Rough figures, taken from calculations and perturbed at random.

Turning to interfacial N-site C in the In0.25Ga0.75N/GaN(0001) heterostructure (2D concentration of 2.85×10¹⁴ atoms per cm²), the approximate r²SCAN E(solute at interface) − E(solute in bulk GaN) amounts to -0.2 eV.
In this work, the (-/2-) charge transition level above the VBM for zinc at a substitutional site paired with a carbon interstitial in diamond cubic Si (remark: Zn_Si–C_i can rearrange into a lower defect) at the approximate r²SCAN level is about 0.76 eV.
According to approximate r²SCAN, the three-dimensional diffusion barrier (upper limit) for interstitial silver (Ag_i) diffusion in ordered crystalline InGaZnO4 (#10, +1 charge state) equals 3.15 eV.
The approximate HSE result for the pairing energy (positive = bound) for neutral defects of In on Ga's site next to interstitial F in wurtzite GaN (P63mc) (remark: In_Ga–F_i can rearrange into a lower defect; F_i can rearrange into a lower defect) is 0.50 eV.
Approximate r²SCAN (0/-) charge transition level above the VBM for Ga on Si's site next to interstitial C in 4H-SiC (P63mc): about 2.05 eV.
What does approximate r²SCAN+rVV10 with HSE06 band edges give for the conduction band lineup (top layer measured from the bottom layer) of monolayer LaOI stacked on monolayer In2Se3-tet? 1.34 eV.
The table lists the approximate r²SCAN three-dimensional diffusion barrier (upper limit) for interstitial chlorine (Cl_i) diffusion in ordered zinc-blende In0.5Ga0.5As (#115, +1 charge state) as 1.6 eV.
